At the ML-r²SCAN with HSE06 band edges level, a Sc atom occupying a Si lattice site (Sc$_{\mathrm{Si}}$) in monoclinic Cu$_2$HgSiSe$_3$S (Cm) (remark: further charges may be stable) shows a transition level above valence band (0/-1) of 0.05 eV.
At the ML-r²SCAN level, α-dilithium oxide shows an electronic permittivity of 2.70.
At the ML-r²SCAN+rVV10 level, monoclinic Rb$_2$CdSnSeS$_3$ (Cm) shows an estimated band gap of 2.28 eV.
According to ML-r²SCAN, Co-N-Ba-H glass (21 at.% N, 16 at.% Ba and 11 at.% H, balance Co, mass density 2.615 g cm⁻³) (remark: a learned potential made the glass) has a static dielectric constant of 14.1.
According to ML-HSE06, interstitial Li in K2Ba2(O2)3 (I213) (remark: further charges may be stable) has a transition level above valence band (+1/0) of 2.89 eV.
At the ML-HSE06 level, the (10-2) surface of Hg4AlNbO8 (P21/c) (from the bulk band edges) shows an ionization potential of 7.28 eV.
According to ML-r²SCAN+rVV10, monoclinic SmScZn (P2$_1$/c) has a shear modulus of 28.6 GPa.
According to ML-r²SCAN+rVV10 with HSE06 band edges, LaCuO$_3$(01$\bar{1}$2)/rhombohedral Ga$_2$O$_3$(01$\bar{1}$2), fit 2 (remark: this method failed a lab check) has an electron barrier of 2.33 eV.
According to ML-r²SCAN+rVV10, Ta$_2$B(101) covered by Pt(111) (remark: this method failed a lab check) has a work of separation of 5.40 J/m².
According to ML-r²SCAN, Ru3Cu on amorphous HfO2 (remark: a learned potential made the glass; this method failed a lab check) has an effective work function of 4.28 eV.
According to ML-HSE06, cubic KBr (potassium bromide) (Fm$\bar{3}$m) has an electronic permittivity of 2.45.
According to ML-r²SCAN+rVV10, Ba$_2$Nb$_5$O$_9$(001) on RuAl(110) (remark: this method failed a lab check) has a work of separation of 1.94 J/m².